Values estimated by a neural network for known or invented materials:

With ML-r²SCAN with hybrid band edges, we obtain for amorphous Hf0.5Mg0.5O0.91N0.39 on monolayer WSe2 (remark: a learned potential made the glass; this method failed a lab check) a conduction band offset (insulator relative to the semiconductor) of 2.02 eV.
Calculations on the SnCu–a-HfO$_{2}$ interface with ML-r2SCAN (remark: a learned potential made the glass; this method failed a lab check) yield a gate electrode EWF of 4.34 eV.
Calculations on cubic La$_{3}$SiCl$_{3}$ (I4$_{1}$32) with ML-r²SCAN+rVV10 yield a bulk modulus of 38.3 GPa.
Calculations on P4/nmm LiOH(001) on P63/mmc BN(0001) with ML-r²SCAN+rVV10 with HSE06 band edges yield a valence-band edge of the film above that of the substrate of 0.24 eV.
With an ML model of a dielectric-dependent hybrid+SOC, we obtain for β-Ga2O3/β-Al0.5In0.5GaO3 on β-AlIn0.25Ga0.75O3(−201) (remark: this method failed a lab check) a valence-band edge of the first layer above that of the second layer of -0.44 eV.
With ML-r2SCAN, we obtain for Al24VPt7W16 (Pca21) a bulk modulus of 201 GPa.
With ML-r²SCAN+rVV10, we obtain for a Ba$_{3}$As$_{2}$O$_{8}$(0001) (R-3m)/chrome carbide (001) (Pnma) junction (remark: this method failed a lab check) a W$_{sep}$ of 1.16 J/m^2.
With ML-r2SCAN, we obtain for rhombohedral Ba$_{4}$Lu$_{6}$Sc$_{7}$Au$_{3}$O$_{28}$ (R3) a static relative permittivity of 22.2.